Estimated by a model fitted to DFT

When Cr interstitial migration in boron arsenide (BAs) [#216] (zinc-blende, q=+2) is calculated with ML-DFT-HSE06, the migration barrier is 1.78 eV.
When Sn interstitial migration in gallium antimonide (GaSb) [#216] (zinc-blende, q=0) is calculated with ML-DFT-r2SCAN, the migration barrier is 0.82 eV.
We ran ML-estimated DFT-r2SCAN on Fe interstitial migration in hafnia (HfO2) [#14] (monoclinic, q=0) and found that its migration barrier is 2.33 eV.
When vacancy-assisted diffusion of substitutional S on F sites in calcium fluoride (CaF2) [#225] (fluorite-type, q=0) is calculated with ML-estimated DFT-r2SCAN, the migration barrier is 1.81 eV.
When vacancy-assisted diffusion of substitutional Mg on Ge sites in germanium (Ge) [#227] (diamond-cubic, q=-3) is calculated with ML-estimated DFT-r2SCAN, the migration barrier is 1.14 eV.
We ran ML-estimated DFT-HSE06 on Br interstitial migration in gallium(III) nitride (GaN) [#186] (wurtzite, q=+3) and found that its migration barrier is 1.46 eV.
We ran estimated DFT-r2SCAN on Ta migration by the interstitial mechanism in TiO2 [I41/amd] (anatase, charge +2) and found that its migration barrier is 1.52 eV.
We ran ML-DFT-r2SCAN on vacancy-assisted diffusion of substitutional I on Ni sites in nickel disilicide (NiSi2) [#225] (fluorite-type) and found that its migration barrier is 3.22 eV.
When S migration by the interstitial mechanism in LiTaO3 [R3c] (rhombohedral, charge +2) is calculated with estimated DFT-HSE06, the migration barrier is 1.46 eV.
We ran estimated DFT-r2SCAN on S migration by the vacancy mechanism in W [Im-3m] (bcc, on W's site, paired with a vacancy of W) and found that its migration barrier is 1.92 eV.
We ran surrogate DFT-HSE06 on In migration by the interstitial mechanism in Y3Al5O12 [Ia-3d] (garnet, charge +3) and found that its migration barrier is 1.09 eV.
When Cd interstitial migration in carbon (C) [#227] (diamond-cubic, q=0) is calculated with ML-estimated DFT-r2SCAN, the migration barrier is 4.08 eV.
When Mn interstitial migration in silicon carbide (SiC) [#186] (4H, q=+2) is calculated with ML-predicted DFT-HSE06, the migration barrier is 2.79 eV.
We ran estimated DFT-r2SCAN on vacancy-assisted diffusion of substitutional In on Rh sites in rhodium metal (Rh) [#225] (fcc) and found that its migration barrier is 2.02 eV.
When Mo interstitial migration in germania (GeO2) [#136] (rutile, q=0) is calculated with ML-DFT-r2SCAN, the migration barrier is 1.66 eV.
When Ga interstitial migration in stannic oxide (SnO2) [#136] (rutile, q=+1) is calculated with estimated DFT-r2SCAN, the migration barrier is 0.55 eV.
When Co migration by the interstitial mechanism in GaP [F-43m] (zinc-blende, charge +1) is calculated with surrogate DFT-r2SCAN, the migration barrier is 0.65 eV.
When Nb interstitial migration in hafnium orthosilicate (HfSiO4) [#141] (zircon-type, q=+2) is calculated with ML-estimated DFT-r2SCAN, the migration barrier is 0.55 eV.
We ran ML-estimated DFT-r2SCAN on vacancy-assisted diffusion of substitutional Bi on Ta sites in tantalum mononitride (TaN) [#187] (WC-type) and found that its migration barrier is 3.97 eV.
When Pt interstitial migration in indium(III) oxide (In2O3) [#206] (bixbyite, q=0) is calculated with surrogate DFT-r2SCAN, the migration barrier is 1.31 eV.
We ran ML-predicted DFT-HSE06 on Au interstitial migration in beryllia (BeO) [#186] (wurtzite, q=-1) and found that its migration barrier is 0.96 eV.
When vacancy-assisted diffusion of substitutional Ag on Al sites in aluminum oxide (Al2O3) [#12] (θ-phase, q=-4) is calculated with estimated DFT-r2SCAN, the migration barrier is 2.33 eV.
When W migration by the interstitial mechanism in Cu2O [Pn-3m] (cuprite, charge +3) is calculated with estimated DFT-r2SCAN, the migration barrier is 1.05 eV.
We ran ML-estimated DFT-r2SCAN on Se interstitial migration in aluminum arsenide (AlAs) [#216] (zinc-blende, q=+2) and found that its migration barrier is 1.35 eV.
We ran estimated DFT-HSE06 on Hf migration by the interstitial mechanism in ZnS [F-43m] (zinc-blende, charge +2) and found that its migration barrier is 1.48 eV.
When Sb interstitial migration in LAO (LaAlO3) [#167] (rhombohedral, q=+1) is calculated with ML-predicted DFT-r2SCAN, the migration barrier is 1.17 eV.
We ran ML-predicted DFT-r2SCAN on Ge interstitial migration in cadmium telluride (CdTe) [#216] (zinc-blende, q=0) and found that its migration barrier is 0.6 eV.
When Si migration by the vacancy mechanism in Co [P63/mmc] (hcp, on Co's site, paired with a vacancy of Co) is calculated with ML-estimated DFT-r2SCAN, the migration barrier is 0.81 eV.
When Ti interstitial migration in aluminum nitride (AlN) [#186] (wurtzite, q=+1) is calculated with ML-predicted DFT-HSE06, the migration barrier is 2.16 eV.
We ran surrogate DFT-HSE06 on vanadium interstitial migration in zirconium orthosilicate (ZrSiO4) [#141] (zircon-type, q=+5) and found that its migration barrier is 0.94 eV.
When Ta interstitial migration in zirconium dioxide (ZrO2) [#137] (tetragonal, q=+5) is calculated with estimated DFT-r2SCAN, the migration barrier is 2.68 eV.
We ran estimated DFT-r2SCAN on B interstitial migration in yttria (Y2O3) [#206] (bixbyite, q=+3) and found that its migration barrier is 1.73 eV.